Rough figures, taken from calculations and perturbed at random

## polar orthorhombic HfO2, Mg on Hf's site next to Y on Hf's site
approximate HSE06 results
remark: the host may rearrange around Mg_Hf(0)
binding energy (positive if they attract) (between neutral defects): 1.21 eV